Rough figures, taken from calculations and perturbed at random.

The predicted conduction band step from AgCoO2 to Ba3MgNb2O9 for 1:2 ordered perovskite Ba3MgNb2O9(10-12)/hexagonal AgCoO2(10-10), using approximate r2SCAN+rVV10 with HSE06 band edges, is about 0.48 eV.
Approximate r2SCAN+rVV10 with HSE06 band edges puts the conduction band step from SiSe2 to BaWO4 for tetragonal BaWO4(001)/orthorhombic SiSe2(110) at about 2.21 eV.
In the approximate r2SCAN+rVV10 with HSE06 band edges description of cubic TlBr(110)/SiO2(100) [P41212], the conduction band step from SiO2 to TlBr is -3.02 eV.
As for Pnma Sb2S3(100) on F-43m BeTe(110), the conduction band step from BeTe to Sb2S3 with approximate r2SCAN+rVV10 with HSE06 band edges comes out at -2.32 eV.
Modelling C2/c Lu2SiO5(20-1) on P63/mmc Zr2N2S(0001) with approximate r2SCAN+rVV10 with HSE06 band edges, one finds that the conduction band step from Zr2N2S to Lu2SiO5 is about 3.4 eV.
The conduction band step from PrOBr to BaSrTi2O6 obtained with approximate r2SCAN+rVV10 with HSE06 band edges for I4mm BaSrTi2O6(110) [perovskite (100)] on P4/nmm PrOBr(001) (remark: 4f levels left out) is -0.46 eV.
The approximate r2SCAN+rVV10 with HSE06 band edges prediction for the conduction band step from GeSb2Te4 to HfSe3 of P21/m HfSe3(001) on R-3m GeSb2Te4(0001) is 0.18 eV.
With the approximate r2SCAN+rVV10 with HSE06 band edges functional, the conduction band step from AlInAs2 to Cs2HgO2 for tetragonal Cs2HgO2(001)/tetragonal AlInAs2(100) [zincblende (110)] works out to 2.28 eV.
Next is cubic PbF2(110)/cubic PbSe(110), where approximate r2SCAN+rVV10 with HSE06 band edges puts the conduction band step from PbSe to PbF2 at about 1.49 eV.
Turning to tetragonal BiOCl(001)/layered perovskite Ca3Ti2O7(100), the approximate r2SCAN+rVV10 with HSE06 band edges conduction band step from Ca3Ti2O7 to BiOCl amounts to -4.20 eV.
[approximate r2SCAN+rVV10 with HSE06 band edges] The conduction band step from CuAlO2 to LaInO3 for orthorhombic LaInO3(001)/rhombohedral CuAlO2(01-12) is -0.86 eV.
With approximate r2SCAN+rVV10 with HSE06 band edges, the conduction band step from GeTe to Ca2SiO4 for orthorhombic Ca2SiO4(100)/cubic GeTe(110) is about 1.70 eV.
Based on approximate r2SCAN+rVV10 with HSE06 band edges, the conduction band step from KTaO3 to InP for cubic InP(110)/perovskite KTaO3(110) is estimated at about 1.5 eV.
The approximate r2SCAN+rVV10 with HSE06 band edges result for the conduction band step from Al2O3 to SrZrO3 of cubic SrZrO3(100)/monoclinic Al2O3(100) is about -0.87 eV.
